The following values are all machine-learning estimates of the named functional's results, rather than calculations or measurements. Some random noise has been added.

We report the ML-estimated HSE06 interstitial detachment energy (cost of moving the added interstitial far from the cluster, all species neutral) for the defect in Ge made by adding B at an interstitial site to a vacant site bordered by three In in substitutional positions as about 3.55 eV.
For a pair of adjacent defects in germanium comprising Mg at a site normally held by Ge and substitutional F on the Ge site, ML-estimated HSE06 gives the neutral-state binding energy as 2.7 eV.
Within the ML-estimated HSE06 approximation, the binding energy (neutral pair relative to its separate neutral parts, positive if bound) for the nearest-neighbour pair of the Sb-on-Si substitution and Na occupying one Si site in Si (Fd-3m) takes the value 2.0 eV.
The ML-estimated HSE06 total neutral-cluster binding energy for a vacancy decorated with two B and two P on adjacent substitutional sites in silicon is 4.8 eV.
The ML-estimated HSE06 functional places the interstitial-to-cluster binding energy for Fe at an interstitial site attached to the vacancy-centred N3V cluster in germanium (remark: all defects neutral) at 1.62 eV.
Turning to Ge (Fd-3m) containing interstitial Zr attached to a single C2V defect, the ML-estimated HSE06 trapping energy (energy released when the neutral cluster binds one more neutral interstitial) amounts to about 5.62 eV.
We consider a single Mg2Bi2V defect in Si (Fd-3m) (remark: all defects neutral), for which the ML-estimated HSE06 total vacancy-dopant binding energy is about 7.3 eV.
For the 1NN complex of one Sc atom in an interstitial position with substitutional Sn in silicon, the association energy (energy released on pairing, with all species neutral) at the ML-estimated HSE06 level of theory is about 0.20 eV.
With ML-estimated HSE06, the pair binding energy for the La-on-Si substitution and a single vacancy on neighbouring sites in silicon (remark: all defects neutral) is 3.4 eV.
